| Formula | Symmetry | Method | Root mean square (RMS) electron velocity on the Fermi surface [×10⁵ m/s] |
|---|---|---|---|
| Mn4V2Ru3Rh9 | P2_1/m, no. 11 | ML-DFT-r2SCAN | 2.5 |